These calculated values have been blurred a little, so none is exact

HfO₂ (space group Pca2₁, orthorhombic), defect pair of an interstitial hydrogen atom and nitrogen at the oxygen position by approximate HSE06 hybrid DFT → transition level below conduction band (+2/0) 5.2 eV
ZrSiO₄ (space group I4₁/amd, tetragonal), defect pair of nitrogen at the oxygen position and lanthanum at the zirconium position by approximate HSE06 hybrid DFT → transition level below conduction band (-1/-2) 3.29 eV